KHg(NO3)Br2 (space group P63/mmc) / ML-r2SCAN+rVV10 / conduction-band effective mass: 1.04 m_0
Cs2Si(PO4)2 (space group I41/amd) / ML-r2SCAN meta-GGA / conduction-band effective mass: 0.50 m_0
LiTl(TiO3)2 (space group R-3) / ML-r2SCAN meta-GGA / conduction-band effective mass: 1.34 m_0
YCrSe3 (space group P6422) / ML-r2SCAN meta-GGA / conduction-band effective mass: 1.32 m_0
infinite-layer BaCuO2 / ML-HSE06 hybrid DFT / conduction-band effective mass: 0.64 m_0
Mn2F7 (space group P-1) / ML-r2SCAN+U+rVV10 / conduction-band effective mass: 3.7 m_0
SrAs2O6 (space group C2/c) / ML-r2SCAN meta-GGA / conduction-band effective mass: 0.52 m_0
K2TiO4 (space group C2/m) / ML-r2SCAN meta-GGA / conduction-band effective mass: 3.4 m_0
Rb4RhF7 (space group C2/m) / ML-r2SCAN meta-GGA / conduction-band effective mass: 5.7 m_0
NH4NO3 phase II / ML-r2SCAN+rVV10 / conduction-band effective mass: 2.9 m_0
AlHf3N5 (space group P41212) / ML-r2SCAN meta-GGA / conduction-band effective mass: 0.62 m_0
Cd30SnSe24S8 (space group P-43m) / ML-r2SCAN+rVV10 / conduction-band effective mass: 0.123 m_0
CsPO2S (space group P-1) / ML-r2SCAN+rVV10 / conduction-band effective mass: 0.56 m_0
Sr3Cr2O6 (space group P-1) / ML-r2SCAN meta-GGA / conduction-band effective mass: 3.4 m_0
MgBeSeS (space group Cm) / ML-r2SCAN meta-GGA / conduction-band effective mass: 0.40 m_0
Pb6CO8 (space group P-1) / ML-HSE06 with spin-orbit coupling where it matters, over all directions / conduction-band effective mass: 0.67 m_0